# Values estimated by a neural network for materials that may not exist

When La3GaSe6 (space group Cmc21) is calculated with ML-DFT (r2SCAN), the r2SCAN electronic dielectric constant is 6.60.
When Sr3CrF8 (space group Immm) (at 300 K) is calculated with ML-r2SCAN+U, the lattice thermal conductivity without isotope scattering is 2.85 W/m-K.